Estimated by a model fitted to DFT

Within ML-estimated r2SCAN+rVV10, SiSe2(010) on an YCuO2(11-20) substrate is found to have a work of separation of 0.44 J/m².